# Values estimated by a neural network for known or invented materials (not simulated directly)

CrIr/amorphous SiO$_{2}$ stack
functional: ML-r2SCAN
remark: a learned potential made the glass; this method failed a lab check
effective work function: 4.48 eV

Ba3Sn on amorphous HfO2
functional: ML-r2SCAN
remark: a learned potential made the glass; this method failed a lab check
effective work function: 3.22 eV

crystalline Hf$_{3}$SrC$_{4}$/amorphous ZrO$_{2}$ stack, interfacial oxygen 4.5 nm⁻²
functional: ML-r2SCAN
remark: a learned potential made the glass; this method failed a lab check
effective work function: 3.47 eV

La3Pd on amorphous SiO2
functional: ML-r2SCAN
remark: a learned potential made the glass; this method failed a lab check
effective work function: 3.12 eV

Ga$_{3}$V/amorphous SiO$_{2}$ stack
functional: ML-r2SCAN
remark: a learned potential made the glass; this method failed a lab check
effective work function: 4.30 eV

TaRu/amorphous HfO$_{2}$ stack
functional: ML-r2SCAN
remark: a learned potential made the glass; this method failed a lab check
effective work function: 3.94 eV

largely disordered Tl$_{3}$Hf/amorphous ZrO$_{2}$ stack, interfacial oxygen 2 nm⁻²
functional: ML-r2SCAN
remark: a learned potential made the glass; this method failed a lab check
effective work function: 3.70 eV

Ru3Tl on amorphous HfO2
functional: ML-r2SCAN
remark: a learned potential made the glass; this method failed a lab check
effective work function: 4.17 eV

Cr3Ti on amorphous ZrO2
functional: ML-r2SCAN
remark: a learned potential made the glass; this method failed a lab check
effective work function: 3.93 eV

largely disordered AlBe/amorphous SiO$_{2}$ stack
functional: ML-r2SCAN
remark: a learned potential made the glass; this method failed a lab check
effective work function: 3.81 eV

largely disordered VZr on amorphous Al2O3 with 7 O/nm² between them
functional: ML-r2SCAN
remark: a learned potential made the glass; this method failed a lab check
effective work function: 3.38 eV

Tc$_{3}$Pt/amorphous HfO$_{2}$ stack
functional: ML-r2SCAN
remark: a learned potential made the glass; this method failed a lab check
effective work function: 4.30 eV

Pt$_{3}$Sn/amorphous ZrO$_{2}$ stack
functional: ML-r2SCAN
remark: a learned potential made the glass; this method failed a lab check
effective work function: 4.78 eV

ScZn/amorphous HfO$_{2}$ stack, interfacial oxygen 2 nm⁻²
functional: ML-r2SCAN
remark: a learned potential made the glass; this method failed a lab check
effective work function: 3.49 eV

crystalline Ti3Ir on amorphous SiO2
functional: ML-r2SCAN
remark: a learned potential made the glass; this method failed a lab check
effective work function: 3.83 eV

VPd/amorphous ZrO$_{2}$ stack
functional: ML-r2SCAN
remark: a learned potential made the glass; this method failed a lab check
effective work function: 4.19 eV

Al$_{3}$Ta/amorphous SiO$_{2}$ stack
functional: ML-r2SCAN
remark: a learned potential made the glass; this method failed a lab check
effective work function: 3.98 eV

Pb3Fe on amorphous Al2O3
functional: ML-r2SCAN
remark: a learned potential made the glass; this method failed a lab check
effective work function: 4.16 eV

largely disordered BeIr/amorphous HfSiO$_{4}$ stack, interfacial oxygen 2 nm⁻²
functional: ML-r2SCAN
remark: a learned potential made the glass; this method failed a lab check
effective work function: 4.76 eV

MgNb/amorphous HfO$_{2}$ stack
functional: ML-r2SCAN
remark: a learned potential made the glass; this method failed a lab check
effective work function: 3.30 eV

Ti$_{3}$Zn/amorphous HfSiO$_{4}$ stack
functional: ML-r2SCAN
remark: a learned potential made the glass; this method failed a lab check
effective work function: 3.96 eV

largely disordered Tl$_{3}$Ir/amorphous Al$_{2}$O$_{3}$ stack, interfacial oxygen 7 nm⁻²
functional: ML-r2SCAN
remark: a learned potential made the glass; this method failed a lab check
effective work function: 5.05 eV

Ni$_{3}$Hf/amorphous HfO$_{2}$ stack, interfacial oxygen 4.5 nm⁻²
functional: ML-r2SCAN
remark: a learned potential made the glass; this method failed a lab check
effective work function: 4.23 eV

largely disordered IrTi/amorphous Al$_{2}$O$_{3}$ stack
functional: ML-r2SCAN
remark: a learned potential made the glass; this method failed a lab check
effective work function: 4.13 eV